Compound; Symmetry; Case; Method; Remark; Result
Ti4YN4; #12; -; ML-r2SCAN meta-GGA; -; estimated band gap 0.00 eV
PbWTe3; #2; (0 0 1) facet; an ML model of the study of adsorption in HSE06+D4 (starting from r2SCAN's structures); -; adsorption energy of CO by HSE06+D4 -0.24 eV
Y4Zn3Sn; #166; -; ML-DFT (PBEsol); -; estimated band gap 0.00 eV
CaGe2; R-3m; -; ML-rev-vdW-DF2; -; energy of formation -0.53 eV/atom
amorphous SiO2–La2O3 (98 mol% SiO2, 2 mol% La2O3); -; -; an ML model of a learned potential; -; density 2.33 g/cm³
Al2ZnInSn; #139; -; ML-r2SCAN meta-GGA; -; bulk modulus 62 GPa
ordered Ba0.75Sr0.25O; #65; -; ML-r2SCAN meta-GGA; -; static permittivity 52.5
Ba2BeCdO4; #2; -; ML-HSE06 hybrid DFT; -; estimated band gap 3.75 eV
Co4GeP; #62; (1 0 0) facet; ML-RPBE; -; adsorption energy of N by RPBE 0.19 eV
Li10Fe6Pd7Au4; #148; -; ML-HSE06 hybrid DFT; -; estimated band gap 0.00 eV
La4YSb5; #87; (1 1 0) facet; ML-r2SCAN+rVV10; -; surface energy 0.92 J/m2
AgInGeTe4; #82; substitutional tin on the indium site, in the growth regime where the defect forms most readily; ML-r2SCAN+rVV10 with HSE06 band edges; further charges may be stable; formation energy with Fermi level in mid gap 0.53 eV